# Properties predicted by machine learning for real and hypothetical materials (not calculations)

## amorphous Ga9Te83Se8
ML-r2SCAN+rVV10 results
remark: a learned potential made the glass
Young's modulus: 20.0 GPa